Estimates, from a fitted model

Columns: ML-estimated band gap [electronvolts]; ML-estimated volume per atom [Å³]
Al1 Ba2 Ga1 Se5: 2.65 29
Al0.9Ga0.1As0.5Sb0.5: 1.58 26
Sc0.95Tb0.05I3: 2.62 39
TmCu2.95Ag0.05Te3: 0.31 23
Ba1 K2 S4 Sn1: 3.30 29
Ba1 Hg4 S10 Sc2 Zn2: 2.17 23
KCdPO4: 4.96 14.2
Ba0.05Sr0.95O (Fm-3m): 5.50 17.3